formula, symmetry, system, method, remark, (0/−) level relative to the valence band maximum [eV]
FeMoOs2W2S12, Amm2, interstitial Os, ML-HSE06, further charges may be stable, 1.06
TlAlP2, I-42d, Si on P's site, ML-HSE06, further charges may be stable, 0.36
EuGd2BeO5, P21/c, Al on Eu's site, ML-r²SCAN with HSE06 band edges, further charges may be stable, 1.97
Cu₂HgGeSeS₃, Cm, Zn-for-Ge substitution, ML-HSE06, further charges may be stable, 0.08
Li₄PbO₄, P-1, interstitial O, ML-HSE06, further charges may be stable, 2.39
C₂₄H₈, Cmc2₁, C vacancy, ML-HSE06, further charges may be stable, 2.34
Bi₄(P₂Se₆)₃, P-1, As-for-Se substitution, ML-r²SCAN+rVV10 with HSE06 band edges, further charges may be stable, 0.62
BaAs, P-62m, Ba-on-As antisite defect, ML-HSE06, further charges may be stable, 0.80